A dilute Pt solute in Rh (space group Fm-3m) was studied in ML-DFT (r2SCAN), where its solution energy relative to the elemental solute equals -0.08 eV.

Within ML-hybrid DFT (HSE06), the (1 1 0) surface plane of CsO₂Ru (space group Imma, #74) (from the bulk band edges) is found to have an IP of 3.13 eV.

Within ML-r²SCAN+U, Mg₂MnNb₂O₉V (space group C2/m, #12) is found to have a bulk modulus B of 157 GPa.

V_N (q = 0) in N₂ScZr₃ (space group P3̄m1, #164) (N-rich) was studied in ML-DFT (r2SCAN), where its defect formation energy equals 4.21 eV.

OsSc15N16 (space group Fmm2) was studied in ML-DFT (r2SCAN), where its estimated VBM–CBM gap equals 0.09 eV.

Within ML-r²SCAN+rVV10, a Sn(100) coating on ZrO2-terminated cubic perovskite-structured BaZrO₃(001) (remark: this method failed a lab check) is found to have an ideal work of separation of 0.66 J/m².

a rhombohedral TlErS₂(0001)/tetragonal MgSiAs₂(001) junction, coincidence cell 2 was studied in ML-r²SCAN+rVV10 with HSE06 band edges (remark: 4f levels left out), where its valence-band offset (TlErS₂ minus MgSiAs₂) equals 0.62 eV.

SSe₄Sr₅ (space group I4/mmm, #139) (at 300 K) was studied in ML-r²SCAN+rVV10, where its kL (no isotope scattering) equals 9.9 W/(m K).